| crystal | symmetry | functional | remark | result |
|---|---|---|---|---|
| Cr$_2$GeO$_5$ | #2 | ML-r2SCAN | without LO-TO splitting | maximum zone-center phonon frequency (no LO-TO splitting) 818 cm-1 |
| film of a-GaScO$_3$ on GaN | - | ML-r²SCAN with hybrid band edges | a learned potential made the glass; this method failed a lab check | electron injection barrier 1.18 eV |